PbZr0.25Ti0.75O3/SrTiO3 heterojunction on a (001) Ba0.5Sr0.5HfO3 substrate by an ML model of a dielectric-dependent hybrid+SOC (remark: this method failed a lab check) -> hole barrier from the first layer into the second 0.47 eV
β-Al0.5In0.25Ga1.25O3/β-Al1.25Ga0.75O3 heterojunction on a (010) β-Al1.5In0.5O3 substrate by an ML model of a dielectric-dependent hybrid+SOC (remark: this method failed a lab check) -> hole barrier from the first layer into the second 0.18 eV
PbHfO3/KTa0.5Nb0.5O3 heterojunction on a (001) SrTiO3 substrate by an ML model of a dielectric-dependent hybrid+SOC (remark: this method failed a lab check) -> hole barrier from the first layer into the second 1.02 eV
β-AlIn0.25Ga0.75O3/β-Ga2O3 heterojunction on a (−201) β-AlGaO3 substrate by an ML model of a dielectric-dependent hybrid+SOC (remark: this method failed a lab check) -> hole barrier from the first layer into the second -0.01 eV
β-Al0.75Ga1.25O3/β-Al1.25Ga0.75O3 heterojunction on a (001) β-AlGaO3 substrate by an ML model of a dielectric-dependent hybrid+SOC (remark: this method failed a lab check) -> hole barrier from the first layer into the second 0.13 eV
BaTiO3/CaHf0.25Sn0.75O3 heterojunction on a (001) KTaO3 substrate by an ML model of a dielectric-dependent hybrid+SOC (remark: this method failed a lab check) -> hole barrier from the first layer into the second 1.00 eV
β-In0.25Ga1.75O3/β-Al0.75Ga1.25O3 heterojunction on a (010) β-Al0.25In0.5Ga1.25O3 substrate by an ML model of a dielectric-dependent hybrid+SOC (remark: this method failed a lab check) -> hole barrier from the first layer into the second -0.08 eV
β-Al0.75In0.5Ga0.75O3/β-AlGaO3 heterojunction on a (010) β-AlIn0.5Ga0.5O3 substrate by an ML model of a dielectric-dependent hybrid+SOC (remark: this method failed a lab check) -> hole barrier from the first layer into the second 0.01 eV
PbGeO3/AgTaO3 heterojunction on a (001) SrHf0.75Sn0.25O3 substrate by an ML model of a dielectric-dependent hybrid+SOC (remark: this method failed a lab check) -> hole barrier from the first layer into the second 0.27 eV
LaScO3/PbZrO3 on BaSn0.5Ti0.5O3(001) by an ML model of a dielectric-dependent hybrid+SOC (remark: this method failed a lab check) -> hole barrier from the first layer into the second -0.80 eV
β-In0.25Ga1.75O3/β-AlIn0.25Ga0.75O3 heterojunction on a (010) β-Al1.5Ga0.5O3 substrate by an ML model of a dielectric-dependent hybrid+SOC (remark: this method failed a lab check) -> hole barrier from the first layer into the second 0.08 eV
SrGeO3/KNb0.25Sb0.75O3 on NaSbO3(001) by an ML model of a dielectric-dependent hybrid+SOC (remark: this method failed a lab check) -> hole barrier from the first layer into the second 0.72 eV
KTa0.25Sb0.75O3/La0.5Y0.5ScO3 heterojunction on a (001) AgTaO3 substrate by an ML model of a dielectric-dependent hybrid+SOC (remark: this method failed a lab check) -> hole barrier from the first layer into the second -0.77 eV
NaTaO3/CaSnO3 heterojunction on a (001) BaSn0.25Ti0.75O3 substrate by an ML model of a dielectric-dependent hybrid+SOC (remark: this method failed a lab check) -> hole barrier from the first layer into the second 0.62 eV
La0.5Bi0.5Al0.25Sc0.75O3/BaTiO3 on BaTiO3(001) by an ML model of a dielectric-dependent hybrid+SOC (remark: this method failed a lab check) -> hole barrier from the first layer into the second 0.66 eV
K0.5Ag0.5NbO3/KTa0.25Sb0.75O3 heterojunction on a (001) SiScO3 substrate by an ML model of a dielectric-dependent hybrid+SOC (remark: this method failed a lab check) -> hole barrier from the first layer into the second 1.14 eV